Zr2(CN2)N2 in P21/c, (011) surface, from the bulk band edges
functional: ML-DFT (r2SCAN)
ionization potential: 5.81 eV

YMn3Te6Pt4S6 in Ima2
functional: ML-r2SCAN+rVV10
remark: without LO-TO splitting
highest phonon wavenumber at q = 0 (without LO–TO splitting): 354 1/cm